Compound	Symmetry	Functional	Volume [Å³ per atom]
tetragonal BaCuPb₂Cd₄O₈	No. 139	ML-r2SCAN	14.9